These calculated values have been blurred a little, so none is exact

monoclinic HfO2, Si on Hf's site next to W on Hf's site / approximate HSE06 / pair binding energy (Si_Hf(+1) + W_Hf(+2) → Si_Hf–W_Hf(+3)): 0.51 eV